# Values estimated by a neural network

Th<sub>5</sub>BSb<sub>4</sub> (I4/m)
functional: ML-PBEsol + SOC
resistivity at 300 K: 32 μΩ cm

MgAu on β-Ga2O3(100)
functional: ML-r2SCAN with HSE06 band edges
remark: this method failed a lab check
electron barrier: 0.1 eV

non-crystalline Te<sub>25.7</sub>Ti<sub>3.7</sub>La<sub>2.7</sub>Si<sub>1.7</sub>O<sub>66.2</sub>
functional: ML-r2SCAN+rVV10
remark: a learned potential made the glass
density: 5.3 g/cm³

Im-3m Na(110) on F-43m CdTe(110)
functional: ML-r2SCAN+rVV10
remark: this method failed a lab check
work of separation: 0.9 J/m²